Predictions of a model fitted to DFT for real and hypothetical materials:

formula  space group  case  functional  remark  result
Sc2FeCo3H6  R-3m, no. 166  -  ML-HSE06  -  predicted electronic band gap 0.0 eV
Sr2ZnSb2  Cmc2_1, no. 36  native Sr interstitial (Sr_i)  ML-HSE06  further charges may be stable  (+1/0) defect level above the top of the valence band 0.7 eV
Ca25MnO13  C2/m, no. 12  -  ML-HSE06  -  formation energy -1.9 eV per atom
Mg3SeS2  Immm, no. 71  C on the S site (C_S), in the growth that favours it most  ML-r2SCAN with HSE06 band edges  further charges may be stable  energy of defect formation with the Fermi level at the gap centre 3.0 eV
Rb2LiTl3Br12  Pmma, no. 51  -  ML-r2SCAN+rVV10  -  me* 0.4 m₀
Mg2Zn2In4Ag2B4O17  P4_2mc, no. 105  at 300 K  ML-r2SCAN  -  lattice thermal conductivity κ_pure of isotopically pure material 3.2 W/(m K)
Pt5InSn  P4/mmm, no. 123  -  ML-r2SCAN  -  predicted electronic band gap 0.0 eV
Th5Si4  Pnma, no. 62  (210) slab  ML-r2SCAN  -  surface energy 1.3 J m-2
KBrO3 (11-20) [R3m] covered by La2O3 (01-11) [P-3m1]  -  -  ML-r2SCAN+rVV10  this method failed a lab check  interfacial work of separation 0.6 J m-2
amorphous aluminum niobium hafnium lanthanum oxide (Nb/(Al+Nb+Hf+La) = 0.21, Hf/(Al+Nb+Hf+La) = 0.18, La/(Al+Nb+Hf+La) = 0.14)  -  -  ML-r2SCAN with HSE06's shift  a learned potential made the glass; this method failed a lab check  predicted optical band gap (Tauc) 4.6 eV
GaS  P2/m, no. 10  As on the S site (As_S)  ML-HSE06  further charges may be stable  (0/-1) defect level above the top of the valence band 0.6 eV
Nb5NC2  Cmcm  (001) surface  ML-r2SCAN  -  surface energy 2.7 J m-2